| Compound | Functional | Remark | Ideal work of separation (W$_{sep}$) [J m⁻²] |
|---|---|---|---|
| LaZn (110)/rhombohedral MoS$_2$ (0001) junction | ML-r²SCAN+rVV10 | this method failed a lab check | 1.15 |
| Ti$_3$B$_4$ (001)/CuInSe$_2$ (103) junction | ML-r²SCAN+rVV10 | this method failed a lab check | 2.43 |
| TaRu (101)/AuZn (100) junction | ML-r²SCAN+rVV10 | this method failed a lab check | 3.46 |
| ScPt (111)/Au (111) junction | ML-r²SCAN+rVV10 | this method failed a lab check | 2.79 |